ML-r2SCAN+rVV10 predicts that F₁₀Mg₂Zn₃(010) surface (space group Cmc2₁) has an ionization energy of 8.47 eV.
ML-r2SCAN+rVV10 predicts that SSe₂TeZn₄(102) surface (space group I4̄2m) has an ionization energy of 5.87 eV.
ML-r2SCAN gives Ba₂O₁₆SnSr₆Ti₃(103) surface (space group I2₁2₁2₁) an ionization energy of 4.48 eV.
ML-r2SCAN predicts that Be₃HgPt₁₂S₁₆(011̄2) surface (space group R3̄c) has an ionization energy of 5.63 eV.
ML-r2SCAN predicts that AlLaO₃(100) surface (space group Pm3̄m) has an ionization energy of 4.85 eV.
ML-r2SCAN gives O₉V₃Y(111̄) surface (space group C2/c) an ionization energy of 8.20 eV.
ML-r2SCAN predicts that Ga₂Ge₂O₇(100) surface (space group P2₁/c) has an ionization energy of 8.61 eV.
ML-r2SCAN predicts that Al₆Ca₄O₁₂Se(110) surface (space group I4̄3m) has an ionization energy of 4.34 eV.